{"compound": "Pb3Al4O9", "space_group": "R3m", "system": "temperature: 300", "method": "ML-r2SCAN", "mean lattice thermal conductivity with one isotope of each element at 300 K by the Boltzmann equation in r2SCAN [W/(m K)]": 1.6}
{"compound": "Sn3CdSe7", "space_group": "No. 148", "method": "ML-HSE06", "electronic permittivity": 8}
{"compound": "PdTi2B3", "space_group": "No. 47", "method": "ML-r2SCAN", "formation energy [eV per atom]": -0.9}
{"compound": "CuC10N2H6Br6", "space_group": "No. 129", "system": "Si on the N site (Si_N)", "method": "ML-HSE06", "remark": "further charges may be stable", "transition level above valence band (+1/0) [eV]": 1.0}
{"compound": "RbErHgCl6", "space_group": "P312", "method": "ML-r2SCAN+rVV10", "hole mass [m_e]": 9}
{"compound": "FeCuHgGeS4", "space_group": "I-4", "system": "(110) surface", "method": "ML-r2SCAN+rVV10", "surface energy [J/m²]": 0.7}
{"compound": "Zn2MnTa", "space_group": "No. 160", "method": "ML-r2SCAN", "predicted band gap [eV]": 0.0}
{"compound": "tetragonal Sr2Nb5O9(001) deposited on cubic Sc4C3(100)", "method": "ML-r2SCAN+rVV10 with HSE06 band edges", "remark": "this method failed a lab check", "electron barrier [eV]": 0.8}
{"compound": "InLaO3", "space_group": "No. 62", "system": "S on the La site (S_La)", "method": "ML-r2SCAN with HSE06 band edges", "remark": "further charges may be stable", "transition level above valence band (0/-1) [eV]": 2.7}
{"compound": "film of tetragonal CuGaS2(110) on cubic ZnSe(110)", "method": "ML-r2SCAN+rVV10 with HSE06 band edges", "valence offset (film less substrate) [eV]": 0.3}
{"compound": "Ag6Te2Pb5Se4S3", "space_group": "F222", "method": "ML-HSE06+D3", "formation energy [eV per atom]": -0.3}
{"compound": "4H-SiC–amorphous Er0.6P0.4O1.9 interface", "method": "ML-r2SCAN with hybrid band edges", "remark": "a learned potential made the glass; this method failed a lab check; 4f levels left out", "electron barrier [eV]": 2.2}